Estimates from a network trained on simulations for materials that may not exist (not first-principles results):

Compound; Symmetry; System; Theory; Remark; Result
Ca2Ge7O16; P-4b2; -; ML-r²SCAN; -; estimated E_gap 3.87 eV
AuLaSe2; P2_1/c; gold vacancy (VAu); ML-r2SCAN with HSE06 band edges; further charges may be stable; (-1/0) acceptor level above the valence band 0.00 eV